Source of all values: a machine-learned model estimating the named method's output, not calculations or measurements. Some random noise has been added.

At the ML-r²SCAN level, the relaxed work of separation (cost per unit area of detaching the film, with the impurity on the more favourable face) for the Na(110)/bixbyite-type Sc₂O₃(110) junction incorporating 11.7 atoms of boron per square nanometre (remark: not checked against measurements) is 0.98 J m-2.
In the case of the Sb(0001)/Re-terminated rhenium diboride-type ReB₂(0001) interface with 6.0 atoms/nm² of boron (remark: not checked against measurements), the relaxed adhesion energy (work per area to split the interface, minimized over which surface keeps the impurity) from ML-r²SCAN is 1.80 J m-2.
For reference, the ML-r²SCAN relaxed separation work (lower of the values for leaving the impurity on the film or on the substrate) for a layer of Ti(0001) on a substrate of orthorhombic perovskite-type LaScO₃(010) with 11.2 atoms of oxygen per square nanometre sandwiched between them (remark: not checked against measurements) is 2.0 J m-2.
The predicted work of separation (relaxed separated slabs minus the joined interface, per unit area, with the impurity on its preferred side) for Ag(111) on B-terminated aluminium diboride-type TaB₂(0001) with 3/4 ML of zirconium where the two meet (remark: not checked against measurements), using ML-r²SCAN, is about 2.8 J m-2.
When Rh(001) on δ-MoN-type MoN(101̄1) with oxygen at a coverage of 0.92 ML where the two meet (remark: not checked against measurements) is treated with ML-r²SCAN, the work of separation (relaxed separated slabs minus the joined interface, per unit area, with the impurity on its preferred side) is 2.3 J m-2.
